| Crystal | Space group | Case | Theory | Result |
|---|---|---|---|---|
| Pd8Zn7 | Immm | (1 1 0) surface | ML-r2SCAN | work function 4.65 eV |
| In2IrAl3 | P2_1/m | (0 1 3) surface | ML-r2SCAN | surface energy 0.86 J/m2 |